{"compound": "amorphous Ti56Al26Si18 oxide", "method": "an ML model of a learned potential", "mass density [g/cm³]": 3.5}
{"compound": "Ge33Se30S37 glass", "method": "an ML model of a learned potential", "mass density [g/cm³]": 3.2}